Learned estimates of DFT results for possibly hypothetical materials (not simulated directly)

| Compound | Symmetry | Case | Functional | Lattice thermal conductivity (kL) [W m⁻¹ K⁻¹] |
|---|---|---|---|---|
| MgMnF4 | P21/c, No. 14 | temp. 300 K | ML-r2SCAN+U | 7 |
| NaBiCdSiSe4 | I-4, No. 82 | temp. 300 K | ML-r2SCAN | 0.6 |